Estimates for ideal, clean interfaces

Crystal	Method	Remark	Work of separation [J m-2]
Ca(110) [Fm3̄m]/ScB₂(112̄0) [P6/mmm] junction	surrogate r2SCAN+rVV10	-	2.19
Pt(110) [Fm3̄m]/CaWO₄(001) [I4₁/a] junction	surrogate r2SCAN+rVV10	this method failed a lab check: work of separation	0.98